## ordered YIn0.5Al0.5 [Amm2]
ML-r2SCAN results
atomisation energy per atom: 4.11 eV/atom